a-Sr₀.₄₄Si₀.₄Y₀.₁₆O₁.₄₈ | ML-r²SCAN (remark: a learned potential made the glass) | predicted electronic band gap taking tail states into account 4.23 eV
interface between LaPd₅ and ZnO(0001) | ML-r2SCAN with HSE06 band edges (remark: this method failed a lab check) | E_c − E_F at the interface -0.60 eV
Gd-V-Co-Pd compound Gd₂V₆Co₃Pd₂₇ in P4/mmm, tetragonal | ML-r²SCAN | enthalpy of formation -0.33 eV atom⁻¹
Sc3MnB7 in Cmcm | ML-r²SCAN | bulk modulus B_0 197 GPa
Cs4 Mn2 S7 Te2 in Ibam, orthorhombic | ML-HSE | high-frequency dielectric constant 4.60
interface between TiCu₂Al and ZnS(001) | ML-r²SCAN | interface energy per unit area 0.54 J m-2
fcc metallic silver, dilute Rh solute | ML-r²SCAN | heat of solution with respect to the pure elemental solute 0.75 eV
interface between CaAl₂ and 4H-SiC(0001) | ML-r2SCAN with HSE06 band edges (remark: this method failed a lab check) | E_c − E_F at the interface 1.18 eV